Rough figures, taken from calculations and perturbed at random

approximate HSE06 hybrid DFT predicts that a Ga dopant on a Hf site neighboring a W dopant on a Hf site in ordered Hf0.5Zr0.5O2 (Pc) (ordered mixed crystal) (remark: a level of Ga_Hf–W_Hf may be missing) has an Eb for Ga_Hf^{×} + W_Hf^{••} → (Ga_Hf-W_Hf)^{••} (isolated defects minus complex) of 0.42 eV.

approximate HSE06 hybrid DFT predicts that Mn on Ga's site next to interstitial F in wurtzite GaN (P63mc) (remark: Mn_Ga–F_i can rearrange into a lower defect) has an ε(+/2+) − Ev of 0.08 eV.